These calculated values have been blurred a little, so none is exact

At the approximate HSE06 level, Zr vacancy in zircon, ZrSiO4 (remark: the host may rearrange around v_Zr(0)) shows a 0/-2 level relative to the VBM of 1.92 eV.
According to approximate HSE06, F on O's site next to Mg on Hf's site in ferroelectric orthorhombic HfO2 has a transition level above valence band (-1/-3) of 5.86 eV.